Surrogate-model predictions

The C$_{\mathrm{i}}$–Cl$_{\mathrm{N}}$ complex in alpha-GaN was studied in surrogate hybrid DFT (HSE06), where its E$_b$ (neutral pair from neutral constituents, energy cost of separating the pair) equals 1.69 eV.

Within ML-estimated hybrid DFT (HSE06), the Ga$_{\mathrm{P}}$–As$_{\mathrm{In}}$ complex in ZB InP is found to have an E$_b$ (neutral pair from neutral constituents, energy cost of separating the pair) of 1.93 eV.

Within ML-estimated hybrid DFT (HSE06), Cd on Be's site next to La on Be's site in wurtzite BeO in P63mc is found to have an E$_b$ (Cd$_{\mathrm{Be}}$[0] + La$_{\mathrm{Be}}$[1+] ⇌ (Cd$_{\mathrm{Be}}$–La$_{\mathrm{Be}}$)[1+], energy cost of separating the pair) of 0.09 eV.

Within surrogate hybrid DFT (HSE06), the Y$_{\mathrm{In}}$–Sn$_{\mathrm{In}}$ complex in bixbyite In$_2$O$_3$ is found to have an E$_b$ (E$_F$ at midgap, energy cost of separating the pair) of 0.02 eV.

The F$_{\mathrm{i}}$–Be$_{\mathrm{i}}$ complex in alpha-Ge was studied in estimated hybrid DFT (HSE06), where its E$_b$ (Be$_{\mathrm{i}}$[0] + F$_{\mathrm{i}}$[1-] ⇌ (Be$_{\mathrm{i}}$–F$_{\mathrm{i}}$)[1-], energy cost of separating the pair) equals 0.47 eV.

Within ML-hybrid DFT (HSE06), the Si$_{\mathrm{Al}}$–C$_{\mathrm{Al}}$ complex in wurtzite AlN is found to have an E$_b$ (C$_{\mathrm{Al}}$[1+] + Si$_{\mathrm{Al}}$[1+] ⇌ (C$_{\mathrm{Al}}$–Si$_{\mathrm{Al}}$)[2+], energy cost of separating the pair) of -0.17 eV.

Within ML-estimated hybrid DFT (HSE06), Nb on Ga's site next to a vacancy of O in β-Ga2O3 in C2/m is found to have an E$_b$ (Nb$_{\mathrm{Ga}}$[1+] + Va$_{\mathrm{O}}$[0] ⇌ (Nb$_{\mathrm{Ga}}$–Va$_{\mathrm{O}}$)[1+], energy cost of separating the pair) of 0.01 eV.

The Ni$_{\mathrm{Hf}}$–Cd$_{\mathrm{Hf}}$ complex in monoclinic HfO$_2$ in P2$_1$/c was studied in ML-hybrid DFT (HSE06), where its E$_b$ (Cd$_{\mathrm{Hf}}$[0] + Ni$_{\mathrm{Hf}}$[0] ⇌ (Cd$_{\mathrm{Hf}}$–Ni$_{\mathrm{Hf}}$)[0], energy cost of separating the pair) equals 0.89 eV.

The Be$_{\mathrm{i}}$–Li$_{\mathrm{Mg}}$ complex in MgO in Fm-3m was studied in ML-hybrid DFT (HSE06), where its E$_b$ (neutral pair from neutral constituents, energy cost of separating the pair) equals 5.74 eV.

Within ML-estimated hybrid DFT (HSE06), the F$_{\mathrm{i}}$–Va$_{\mathrm{As}}$ complex in zincblende GaAs in F-43m is found to have an E$_b$ (Va$_{\mathrm{As}}$[1+] + F$_{\mathrm{i}}$[1+] ⇌ (Va$_{\mathrm{As}}$–F$_{\mathrm{i}}$)[2+], energy cost of separating the pair) of 1.72 eV.

The Sn$_{\mathrm{In}}$–Mg$_{\mathrm{Ga}}$ complex in ZnGaInO$_4$ in P2/m (an ordered alloy) was studied in ML-estimated hybrid DFT (HSE06), where its E$_b$ (E$_F$ at the VBM, energy cost of separating the pair) equals -0.01 eV.

Within estimated hybrid DFT (HSE06), the H$_{\mathrm{i}}$–C$_{\mathrm{Zn}}$ complex in B4 ZnO is found to have an E$_b$ (C$_{\mathrm{Zn}}$[2+] + H$_{\mathrm{i}}$[1+] ⇌ (C$_{\mathrm{Zn}}$–H$_{\mathrm{i}}$)[3+], energy cost of separating the pair) of 0.22 eV.

The Hf$_{\mathrm{Zr}}$–As$_{\mathrm{Zr}}$ complex in monoclinic ZrO$_2$ was studied in estimated hybrid DFT (HSE06), where its E$_b$ (As$_{\mathrm{Zr}}$[1-] + Hf$_{\mathrm{Zr}}$[0] ⇌ (As$_{\mathrm{Zr}}$–Hf$_{\mathrm{Zr}}$)[1-], energy cost of separating the pair) equals 0.02 eV.

Interstitial K next to interstitial O in 4H-SiC in P63mc was studied in estimated hybrid DFT (HSE06), where its E$_b$ (E$_F$ at the VBM, energy cost of separating the pair) equals 0.35 eV.

The Cu$_{\mathrm{Zr}}$–Be$_{\mathrm{Hf}}$ complex in ZrHfO$_4$ in Pc (an ordered alloy) was studied in estimated hybrid DFT (HSE06), where its E$_b$ (neutral pair from neutral constituents, energy cost of separating the pair) equals 1.6 eV.

Ba on La's site next to Ca on La's site in rhombohedral LaAlO3 in R-3c was studied in ML-estimated hybrid DFT (HSE06), where its E$_b$ (E$_F$ at the VBM, energy cost of separating the pair) equals 0.47 eV.

Within ML-hybrid DFT (HSE06), the H$_{\mathrm{i}}$–Ga$_{\mathrm{Si}}$ complex in hafnon (HfSiO$_4$) is found to have an E$_b$ (Ga$_{\mathrm{Si}}$[0] + H$_{\mathrm{i}}$[1+] ⇌ (Ga$_{\mathrm{Si}}$–H$_{\mathrm{i}}$)[1+], energy cost of separating the pair) of 0.46 eV.

Within ML-predicted hybrid DFT (HSE06), the Be$_{\mathrm{i}}$–I$_{\mathrm{C}}$ complex in C in Fd-3m is found to have an E$_b$ (I$_{\mathrm{C}}$[1+] + Be$_{\mathrm{i}}$[1+] ⇌ (I$_{\mathrm{C}}$–Be$_{\mathrm{i}}$)[2+], energy cost of separating the pair) of 0.28 eV.

Fe on Si's site next to Re on Si's site in α-quartz SiO2 in P3221 was studied in ML-estimated hybrid DFT (HSE06), where its E$_b$ (Fe$_{\mathrm{Si}}$[0] + Re$_{\mathrm{Si}}$[1+] ⇌ (Fe$_{\mathrm{Si}}$–Re$_{\mathrm{Si}}$)[1+], energy cost of separating the pair) equals 1.5 eV.

Cd on B's site next to Hf on B's site in h-BN in P63/mmc was studied in estimated hybrid DFT (HSE06), where its E$_b$ (neutral pair from neutral constituents, energy cost of separating the pair) equals 3.71 eV.

The Li$_{\mathrm{i}}$–H$_{\mathrm{i}}$ complex in zincblende GaSb in F-43m was studied in ML-estimated hybrid DFT (HSE06), where its E$_b$ (H$_{\mathrm{i}}$[1-] + Li$_{\mathrm{i}}$[1+] ⇌ (H$_{\mathrm{i}}$–Li$_{\mathrm{i}}$)[0], energy cost of separating the pair) equals 0.69 eV.

Within ML-estimated hybrid DFT (HSE06), the Cr$_{\mathrm{i}}$–Ti$_{\mathrm{Ge}}$ complex in alpha-quartz GeO$_2$ in P3$_1$21 is found to have an E$_b$ (E$_F$ at the CBM, energy cost of separating the pair) of 0.46 eV.

Si on Ca's site next to Si on Ca's site in CaF2 in Fm-3m was studied in surrogate hybrid DFT (HSE06), where its E$_b$ (Si$_{\mathrm{Ca}}$[2+] + Si$_{\mathrm{Ca}}$[2+] ⇌ (Si$_{\mathrm{Ca}}$–Si$_{\mathrm{Ca}}$)[4+], energy cost of separating the pair) equals -0.22 eV.

C on O's site next to Sn on Sc's site in cubic Sc2O3 in Ia-3 was studied in surrogate hybrid DFT (HSE06), where its E$_b$ (C$_{\mathrm{O}}$[6+] + Sn$_{\mathrm{Sc}}$[1+] ⇌ (C$_{\mathrm{O}}$–Sn$_{\mathrm{Sc}}$)[7+], energy cost of separating the pair) equals -1.94 eV.